Learned estimates of DFT results for possibly hypothetical materials (not first-principles results)

orthorhombic barium tin oxide BaSn2O3 [Immm, orthorhombic] / ML-r2SCAN+rVV10 shifted to the HSE06 gap / refractive index along the c axis at 589 nm 2.64
orthorhombic PS6Sc3 [Cmc2_1, orthorhombic] / ML-r2SCAN shifted to the HSE06 gap / refractive index along the c axis at 589 nm 3.03
MgCdS2 [P3m1] / ML-r2SCAN shifted to the HSE06 gap / refractive index along the c axis at 589 nm 2.23
trigonal cesium sodium vanadium chloride Cs2NaVCl6 [P-3m1, trigonal] / ML-r2SCAN+U+rVV10 shifted to the HSE06 gap / refractive index along the c axis at 589 nm 1.74